Values estimated by a neural network for possibly hypothetical materials (not simulated directly):

We ran ML-r2SCAN on ZrNiCuAl in F4̄3m and found that its states at the Fermi level is 0.377 per eV per atom.
We ran ML-r2SCAN on TiAu₂ in Pnma and found that its states at the Fermi level is 0.464 per eV per atom.
We ran ML-r2SCAN on HfTa₃B₄ in Pmm2 and found that its states at the Fermi level is 0.199 per eV per atom.
When Ba₃Ta₃Nb₃Cu₃Rh₂ in Amm2 is calculated with ML-r2SCAN, the states at the Fermi level is 0.71 per eV per atom.
We ran ML-r2SCAN on CaRuGa in P6̄2m and found that its states at the Fermi level is 0.571 per eV per atom.
We ran ML-r2SCAN on TiPt₃Ga in C2/c and found that its states at the Fermi level is 0.374 per eV per atom.
When Cu₃K₇ in C2/m is calculated with ML-r2SCAN, the states at the Fermi level is 0.593 per eV per atom.
When NiPd6Sn in P4/mmm is calculated with ML-r2SCAN, the states at the Fermi level is 0.83 per eV per atom.
When Sr₈SbN₄ in C2/m is calculated with ML-r2SCAN+rVV10, the states at the Fermi level is 0.120 per eV per atom.
We ran ML-r2SCAN on La₃GeTe₂ in P3̄m1 and found that its states at the Fermi level is 0.342 per eV per atom.
We ran ML-r2SCAN on ZrNiCuTa in P4mm and found that its states at the Fermi level is 0.586 per eV per atom.
When Zr₄Ni₃Au in Cmce is calculated with ML-r2SCAN, the states at the Fermi level is 0.72 per eV per atom.
When Ta₄PbB₂As in P6̄m2 is calculated with ML-r2SCAN, the states at the Fermi level is 0.338 per eV per atom.
When ordered Mg₀.₇₅Zn₀.₂₅Pt in I4/mmm is calculated with ML-r2SCAN, the states at the Fermi level is 0.214 per eV per atom.
When Dy₆Hf₆Ir₃Os₂Rh₁₈ in I4̄2m is calculated with ML-r2SCAN, the states at the Fermi level is 0.474 per eV per atom.
We ran ML-r2SCAN on AgAu₅Zn₂ in Immm and found that its states at the Fermi level is 0.274 per eV per atom.